Surrogate-model predictions

Ni3S2(10-11) (R32)/Sc2Te3(001) (Fddd) / ML-r²SCAN+rVV10 (remark: this method failed a lab check: work of separation) / separation work 0.83 J m-2
ScGe2(010) (Cmcm)/Ir3Si(101) (I4/mcm) / ML-r²SCAN+rVV10 / separation work 3.77 J m-2
NbO(100) (Pm-3m)/LaYO3(100) (Pnma) / ML-r²SCAN+rVV10 (remark: this method failed a lab check: work of separation) / separation work 1.72 J m-2
LaZn5(0001) (P6/mmm)/CaMg2Sb2(0001) (P-3m1) / ML-r²SCAN+rVV10 (remark: this method failed a lab check: work of separation) / separation work 1.33 J m-2
Hf(10-11) (P6_3/mmc)/Cs2HgO2(001) (I4/mmm) / ML-r²SCAN+rVV10 (remark: this method failed a lab check: work of separation) / separation work 0.59 J m-2
F-43m VFeSb(110) on Pnma LaGaO3(100) / ML-r²SCAN+rVV10 / separation work 2.18 J m-2
P21/c Co2Al9(001) on I41md NbAs(101) / ML-r²SCAN+rVV10 / separation work 2.85 J m-2
Pmmn Ag3Sn(001) on P-62m Pd2Ge(11-21) / ML-r²SCAN+rVV10 / separation work 2.01 J m-2
YFeO3(001) (Pnma)/Na2HgO2(110) (I4/mmm) / ML-r²SCAN+rVV10 / separation work 1.09 J m-2
Ba(110) on VSi-terminated A15-structured V3Si(001) / ML-r²SCAN+rVV10 (remark: this method has passed no lab check, and failed one on pairs that react) / ideal work of separation (W_sep) 2.02 J m-2
Si3N4(10-10) (P31c)/NaI(110) (Fm-3m) / ML-r²SCAN+rVV10 / separation work 1.01 J m-2
TiAl3(001) (I4/mmm)/Ag3Sn(001) (Pmmn) / ML-r²SCAN+rVV10 / separation work 2.29 J m-2
MgAu(110) (Pm-3m)/Ti(10-10) (P6_3/mmc) / ML-r²SCAN+rVV10 / separation work 2.83 J m-2
SrMg(110) (Pm-3m)/HfH2(112) (I4/mmm) / ML-r²SCAN+rVV10 / separation work 1.69 J m-2
SrAl4O7(100) (C2/c)/NaN3(01-12) (R-3m) / ML-r²SCAN+rVV10 / separation work 0.45 J m-2
P-6m2 NbN(10-10) on Fm-3m ScAs(100) / ML-r²SCAN+rVV10 / separation work 0.95 J m-2